formula; symmetry; theory; result
Ru4Sn3Te; Pm; ML-r²SCAN; plasma energy ħω_p 2.93 eV
NiPd2O8; C2/m; ML-r2SCAN+U; electron effective mass 2.28 m₀
Zr4N2H; C2/m; ML-r²SCAN; modulus of rigidity 92 GPa
V solute in Ni at 800 K; -; ML-r²SCAN; free energy of grain boundary segregation -0.18 eV